Formula; Space group; Case; Theory; Remark; Result
Ba15Gd3Zn3SiI15; R3m, rhombohedral; -; ML-r2SCAN+rVV10; -; bulk modulus 21.9 GPa
CaCdMg2Se4(110) surface; I-42m, tetragonal; -; ML-r2SCAN+rVV10; -; surface energy 0.56 J/m²
a-As43Sb28Te29 (at.%); -; -; ML-r2SCAN+rVV10; a learned potential made the glass; formation energy 0.09 eV/atom
Cs2CdCl4(101) surface; Pnma, orthorhombic; from the bulk band edges; ML-HSE06; -; ionization potential 7.57 eV
amorphous Te50Hf34Zr16 oxynitride with 38% N; -; -; ML-r2SCAN with HSE06's shift; "a learned potential made the glass; this method failed a lab check"; estimated Tauc gap 2.85 eV
Sc3CrGeSeO6; P1, triclinic; -; ML-HSE06; -; estimated band gap 1.85 eV
PbHf0.25Ti0.75O3/LaAl0.5Sc0.5O3 on SrTiO3(001); -; -; an ML model of a dielectric-dependent hybrid+SOC; this method failed a lab check; hole barrier from the first layer into the second 1.18 eV
LaSeF; P6_3/mmc, hexagonal; -; ML-r2SCAN; without LO-TO splitting; top optical phonon 306 cm⁻¹
a-Te0.68Si0.32O0.78N0.81; -; -; ML-r2SCAN with HSE06's shift; "a learned potential made the glass; this method failed a lab check"; estimated Tauc gap 2.55 eV
Zr2Ni2Ge; C2/c, monoclinic; -; ML-r2SCAN; -; estimated band gap 0.00 eV
Fe8Ir(11-20) surface; R-3, rhombohedral; -; an ML model of the study of adsorption in HSE06+D4 (starting from r2SCAN's structures); -; adsorption energy of H by HSE06+D4 -0.91 eV
ThRuH6(01-12) surface; R-3m, rhombohedral; from the bulk band edges; ML-r2SCAN; -; ionization potential 5.42 eV
CaKP; P6_3/mmc, hexagonal; K self-interstitial (K_i); ML-r2SCAN with HSE06 band edges; further charges may be stable; transition level above valence band (+1/0) 1.98 eV
amorphous SiO2/HfO2 interface modified by an oxide layer of 75 at.% Y and 25 at.% Pa on a cation basis; -; -; ML-r2SCAN; "a learned potential made the glass; this method failed a lab check; the HfO2 is largely crystalline"; threshold shift -0.267 V
TiN (100)/1L WSi2N4 contact; -; -; ML-r2SCAN+rVV10; -; unrelaxed work of separation 0.46 J/m²
Ni4ZnGa3; Im-3m, cubic; -; ML-r2SCAN; -; estimated band gap 0.00 eV